Machine-learning estimates, not calculations

With surrogate r2SCAN+rVV10, we obtain for Pm-3m TmMg(100) on Fm-3m PbTe(100) (remark: this method failed a lab check: work of separation) an interfacial work of separation of 1.8 J/m2.
Calculations on ZnP2(001) (P43212) covered by NbAs2(20-1) (C2/m) with surrogate r2SCAN+rVV10 (remark: this method failed a lab check: work of separation) yield an interfacial work of separation of 1 J/m2.